At the ML-r2SCAN+rVV10 with HSE06 band edges level, RbLaSe₂(0001) (R3̄m) with a SnSe₂(0001) (P3̄m1) overlayer shows a valence offset (film less substrate) of -0.92 eV. According to ML-r2SCAN+rVV10, monolayer MoTe2 on CoSi2(110) has a unrelaxed work of separation of 0.82 J/m². According to ML-r2SCAN+rVV10, Cmc21 BaMgF4(010) on R-3c Al2O3(01-12), fit 2 (remark: this method failed a lab check) has a work of separation of 1.02 J/m². At the ML-r²SCAN level, Ac₂Ir₃Ga₅ (space group Ibam) shows a plasma frequency of 2.36 eV. According to ML-r2SCAN+rVV10, Rb₃Ge₄BI₉N₂Cl (space group I4̄) has a predicted band gap of 1.76 eV. At the ML-r²SCAN level, BaAu₂O₄ (space group I4₁/a) (temperature: 300) shows a mean lattice thermal conductivity with one isotope of each element at 300 K by the Boltzmann equation in r2SCAN of 12.2 W/(m K). At the ML-r2SCAN+rVV10 level, amorphous Zn48Ga31Si21 oxide (remark: a learned potential made the glass) shows a Young's modulus of 88 GPa. According to ML-r²SCAN, a-Al₂O₃ covered by FeMo (remark: a learned potential made the glass) has a unrelaxed work of separation of 2.32 J/m². According to ML-r²SCAN, SrI₂·2H₂O (space group C2/c) (remark: without LO-TO splitting) has a highest zone-center phonon frequency of 3619 cm-1. At the ML-r2SCAN with HSE06 band edges level, interstitial O in Pb2Be4O7 (space group P63mc) (in the growth that favours it most) (remark: further charges may be stable) shows a formation energy with Fermi level in mid gap of 2.60 eV. At the ML-HSE06 level, K2USnS6 (space group Fm-3m) shows a predicted band gap of 1.12 eV. At the ML-r²SCAN level, Y₆Al₇ (space group R3̄m) shows a predicted band gap of 0.00 eV. At the ML-r²SCAN level, Zr2V3Cu8Mo3 (space group Pm-3) (remark: without LO-TO splitting) shows a highest zone-center phonon frequency of 305 cm-1. According to ML-r²SCAN, Ce5Lu3 (space group I4/mcm) has a predicted band gap of 0.00 eV. According to ML-r2SCAN, averaged at 300 K, over all directions, Mg2Sc2Ga4AsN9 (space group Pmn21) has a mean hole mass of 1.82 mₑ. According to ML-HSE06, Ni₃Pt₂₁C₁₆N₃₂ (space group R3̄m) has a predicted band gap of 0.68 eV. According to ML-r²SCAN, LiFeNb₂O₇ (010) (space group P1̄) has an ionization energy of 6.76 eV. According to ML-r2SCAN with hybrid band edges, the GaN–a-Si₀.₇In₀.₃O₁.₃₅N₀.₃₄ interface (remark: a learned potential made the glass; this method failed a lab check) has an electron barrier of 1.03 eV. According to ML-r²SCAN, Rb₃KHf₂O₆ (space group C2/m) has an electronic permittivity by r2SCAN of 3.42. At the ML-r2SCAN+rVV10 level, monolayer GaSe on NiSi2(110) shows a unrelaxed work of separation of 0.33 J/m². According to ML-r²SCAN, the neutral point defect V_Co in NiCo₂F₆ (space group Pnma) (Co-rich) has a formation energy of 4.28 eV. At the ML-HSE06+SOC level, the Hg₀.₆₂₅Zn₀.₃₇₅S–In₀.₇₅Al₀.₂₅As heterointerface, coherently strained to (001)-oriented AlAs (remark: this method failed a lab check) shows a hole barrier from the first layer into the second of -0.93 eV. According to ML-r²SCAN, amorphous La37Si38N25 (remark: a learned potential made the glass; the modulus is about 15% above a fully relaxed glass's) has a Young's modulus of 73 GPa. According to ML-r2SCAN+rVV10, amorphous Si₀.₇₁Y₀.₁₇Ca₀.₁₂O₀.₅₆₈N₀.₈₁₈ (remark: a learned potential made the glass) has a formation energy of -2.03 eV/atom. According to ML-r²SCAN, amorphous Si₀.₉₄Sc₀.₀₆O₁.₁₃₃N₀.₅₅₈ (remark: a learned potential made the glass) has a static dielectric constant of 5.86. At the ML-r2SCAN+rVV10 level, double-layer TaOsS₄ (remark: this method failed a lab check) shows a work of separation of 0.362 J/m². At the ML-r²SCAN level, the amorphous SiO₂/HfO₂ interface modified by an oxide layer of 50 at.% Ca and 50 at.% P on a cation basis (remark: a learned potential made the glass; this method failed a lab check; the HfO2 is largely crystalline) shows a threshold shift of -0.561 V. At the ML-r²SCAN level, Mg₂Si₆Ni₃SnC₂ (space group P1) shows a bulk modulus of 132 GPa. According to ML-r²SCAN, a Ti₃AlC₂/SiGe(110) Schottky contact has an interface energy of -0.78 J/m². At the ML-r²SCAN level, PbCa₂GeS₄ (space group Cm) shows a shear modulus of 24.5 GPa. At the ML-r²SCAN level, Ba₃Nb₆Al₄Ge₂O₂₈ (space group Amm2) (absolute temperature 300 K) shows an isotopically pure lattice thermal conductivity of 3.5 W/(m K). According to ML-r2SCAN with HSE06's shift, amorphous Ge₃₆Sb₂₂Se₄₂ (at.%) (remark: a learned potential made the glass; this method failed a lab check) has a predicted Tauc gap of 0.62 eV.